Rough figures, taken from calculations and perturbed at random

Crystal & Symmetry & Case & Method & Remark & Result \\
\hline
cubic Y2O3 & - & first-neighbour pair formed by the Y vacancy and substitutional Zr on the Y site & approximate HSE06 & - & binding energy for all-neutral constituents 3.46 eV \\
SiGe, ordered as zinc blende (the real alloy is random) & - & -1 state of interstitially diffusing Au & approximate HSE06 & - & migration enthalpy (in all three dimensions) 1.18 eV \\
low quartz (SiO2) & - & Hf_Si-Hf_Si complex & approximate HSE06 & - & transition level above valence band (+1/0) 0.78 eV \\
MgO & - & -1 state of Sc_Mg bound to a nearest-neighbour Mg vacancy, rock-salt & approximate HSE06 & - & migration barrier (in all three dimensions) 3 eV \\
C & Fd-3m & Ge on C's site next to Ge on C's site & approximate HSE06 & - & depth of the +1/0 level below the CBM 4.91 eV \\
beta-Si3N4 & - & Ti_Si-H_i pair & approximate HSE06 & - & pair binding energy at total charge -2 -0.12 eV \\
zinc-blende GaSb & - & nearest-neighbour pair of one Ga atom in place of a host Sb atom and an extra H atom between lattice sites & approximate HSE06 & - & binding energy of the complex formed via Ga_Sb(-2) + H_i(+1) → Ga_Sb–H_i(-1) 1.49 eV \\
3C-SiC & F-43m & nearest-neighbor pair of the Si vacancy and B at a C site & approximate HSE06 & B_C–v_Si(0) can rearrange into a lower defect; v_Si can rearrange into a lower defect & binding energy of the 0 complex 2.12 eV \\